Output of a DFT surrogate for known or invented materials (not simulated directly)

ML-r²SCAN+rVV10 with HSE06 band edges run on Pmmm KAuO2(010) on F-43m ZnS(111)A finished: barrier height for holes going from KAuO2 to ZnS = 1.0 eV
ML-r²SCAN+rVV10 with HSE06 band edges run on Pm-3m Ca3BiN(100) on P63mc InN(11-20) finished: barrier height for holes going from Ca3BiN to InN = 1.6 eV
ML-r²SCAN+rVV10 with HSE06 band edges run on tetragonal ZnGa2Se4 (100) grown on cubic InP (110) finished: barrier height for holes going from ZnGa2Se4 to InP = -0.6 eV
ML-r²SCAN+rVV10 with HSE06 band edges run on R-3 ZnPtF6(01-12) on Pnma Ca3SiO(100) finished: barrier height for holes going from ZnPtF6 to Ca3SiO = -3.2 eV
ML-r²SCAN+rVV10 with HSE06 band edges run on α-Mg3Sb2 (0001) grown on cubic Rb2PbCl6 (111) finished: barrier height for holes going from Mg3Sb2 to Rb2PbCl6 = 2.3 eV
ML-r²SCAN+rVV10 with HSE06 band edges run on cubic Cu3NbSe4 (110) grown on tetragonal CuGaSe2 (101) finished: barrier height for holes going from Cu3NbSe4 to CuGaSe2 = -0.1 eV
ML-r²SCAN+rVV10 with HSE06 band edges run on P63/mmc MoTe2(0001) on Pnma BaCO3(100) finished: barrier height for holes going from MoTe2 to BaCO3 = 1.8 eV
ML-r²SCAN+rVV10 with HSE06 band edges run on tetragonal Ba2HfS4 (001) grown on rhombohedral LaAlO3 (11-20) finished: barrier height for holes going from Ba2HfS4 to LaAlO3 = 1.8 eV